Surrogate-model predictions

1. monoclinic HfO2 [P21/c], P on Hf's site next to interstitial Li: ML-predicted HSE06 pairing energy for P_{Hf}⁺¹ + Li_{i}⁺¹ -> (P_{Hf}-Li_{i})⁺² (positive means attraction) 0.53 eV
2. 4H-SiC, (Sb_{Si} + Ta_{Si}) complex: ML-predicted HSE06 (remark: shallow levels aren't counted) E(+2/+1) - E_VBM 1.84 eV